Within ML-r2SCAN with HSE06 band edges, Ge(110) with an AuCu overlayer (remark: this method failed a lab check) is found to have a Φ_Bn of 0.62 eV.

Within ML-r2SCAN with HSE06 band edges, ZnS(001) with a VCoSi overlayer (remark: this method failed a lab check) is found to have a Φ_Bn of 1.32 eV.

Within ML-r2SCAN with HSE06 band edges, YRh5 on GaSb(110) (remark: this method failed a lab check) is found to have a Φ_Bn of 0.38 eV.

Within ML-r2SCAN with HSE06 band edges, H-terminated diamond(111) with a Fe3Ga overlayer (remark: this method failed a lab check) is found to have a Φ_Bn of 4.83 eV.

Within ML-r2SCAN with HSE06 band edges, InAs(001) with a MoPt2Si3 overlayer (remark: this method failed a lab check) is found to have a Φ_Bn of -0.35 eV.

F-terminated diamond(111) with a Pd2Si overlayer was studied in ML-r2SCAN with HSE06 band edges (remark: this method failed a lab check), where its Φ_Bn equals 0.87 eV.

β-Ga2O3(100) with a VNi2 overlayer was studied in ML-r2SCAN with HSE06 band edges (remark: this method failed a lab check), where its Φ_Bn equals 0.29 eV.

Within ML-r2SCAN with HSE06 band edges, In2AsP(001) with a VIr overlayer (remark: this method failed a lab check) is found to have a Φ_Bn of 0.00 eV.

GaP(001) with a Ca2N overlayer was studied in ML-r2SCAN with HSE06 band edges (remark: this method failed a lab check), where its Φ_Bn equals 1.00 eV.

LaRu2 on α-Ga2O3(0001) was studied in ML-r2SCAN with HSE06 band edges (remark: this method failed a lab check), where its Φ_Bn equals 0.25 eV.

In2AsP(001) with a Ti4P3 overlayer was studied in ML-r2SCAN with HSE06 band edges (remark: this method failed a lab check), where its Φ_Bn equals 0.02 eV.

Within ML-r2SCAN with HSE06 band edges, Si(110) with a Pd2B overlayer, with Al segregation (remark: this method failed a lab check) is found to have a Φ_Bn of 0.58 eV.

Within ML-r2SCAN with HSE06 band edges, PdGa5 on Si(111) (remark: this method failed a lab check) is found to have a Φ_Bn of 0.72 eV.

Si(110) with a TaB overlayer, with Se segregation was studied in ML-r2SCAN with HSE06 band edges (remark: this method failed a lab check), where its Φ_Bn equals 0.33 eV.

Si(001) with a TiRe overlayer was studied in ML-r2SCAN with HSE06 band edges (remark: this method failed a lab check), where its Φ_Bn equals 0.29 eV.

c-BN(110) with a MoNi3 overlayer was studied in ML-r2SCAN with HSE06 band edges (remark: this method failed a lab check), where its Φ_Bn equals 3.02 eV.